Estimates for ideal, clean interfaces

ML-predicted r2SCAN+rVV10 gives V8N (110) [P4_2/mnm] deposited on AlInAs2 (100) [P-4m2] [zincblende (110)] (remark: this method failed a lab check: work of separation) an ideal work of separation (W_sep) of 2.87 J m-2.